Surrogate-model predictions

| Crystal | System | Method | Remark | Result |
|---|---|---|---|---|
| m-hafnia | tellurium substituting for oxygen adjacent to a hydrogen interstitial | ML-predicted HSE06 | - | association energy for Te(O)^× + H(i)′ -> (Te(O)-H(i))′ (isolated defects minus complex) 0.54 eV |
| bixbyite scandia | sulfur substituting for oxygen adjacent to a nitrogen interstitial | ML-HSE06 | shallow levels aren't counted | E(+3/+5) - E_VBM 0.88 eV |